These calculated values have been blurred a little, so none is exact.

For the binding energy of the complex (positive = bound) for (Al_La-O_i)′′ formed from Al_La^{×} + O_i′′ for the Al–O complex (Al_La–O_i) in hexagonal La2O3 (P-3m1), the approximate HSE06 value is about 0.3 eV.
In the approximate HSE06 description of the C–Y complex (C_O–Y_Al) in sapphire (Al2O3) (remark: C_O–Y_Al(-2) has rearranged away from the named sites), the binding energy of the complex (positive = bound) for Fermi energy at the conduction band edge is about 0.42 eV.
The approximate r2SCAN data give the binding energy of the complex (positive = bound) for (Al_Si-C_Si)′ formed from Al_Si′ + C_Si^{×} for the Al–C complex (Al_Si–C_Si) in 3C-SiC as 0.1 eV.
Density functional theory with approximate r2SCAN puts the binding energy of the complex (positive = bound) for (Mg_C-P_C)^{×} formed from Mg_C′ + P_C^{•} for the Mg–P complex (Mg_C–P_C) in C (Fd-3m) at about 1.6 eV.
Density functional theory with approximate HSE06 puts the binding energy of the complex (positive = bound) for Fermi energy at the valence band edge for the Ge–O complex (Ge_Si–O_C) in 4H-SiC (P63mc) at -0.03 eV.
Here the binding energy of the complex (positive = bound) for (N_Se-H_i)^{×} formed from N_Se′ + H_i^{•} for the N–H complex (N_Se–H_i) in ZnSe is given by approximate HSE06 as 2.03 eV.
When C on S's site next to a vacancy of Mo in 2H-MoS2 (P63/mmc) (remark: C_S–v_Mo can rearrange into a lower defect) is treated with approximate HSE06, the binding energy of the complex (positive = bound) for (C_S-V_Mo)^{×} formed from C_S^{×} + V_Mo^{×} is about 2.5 eV.
